ML-r2SCAN+rVV10 predicts that La4Bi3BTe9Se3 in P1 has an isotopically pure average lattice thermal conductivity at room temperature (r2SCAN, BTE) of 0.60 W/(m K). ML-r2SCAN predicts that SrNbF7 in P21/m (at 300 K) has an isotope-pure lattice thermal conductivity (LTC) of 1.11 W/(m K). ML-r2SCAN+rVV10 gives Mn2PtS6 (manganese platinum sulfide) in C2/m (at 300 K) an isotope-pure lattice thermal conductivity (LTC) of 36 W/(m K). ML-r2SCAN predicts that KLi6TaO6 (potassium lithium tantalum oxide) in R-3m has an isotopically pure average lattice thermal conductivity at room temperature (r2SCAN, BTE) of 7.5 W/(m K).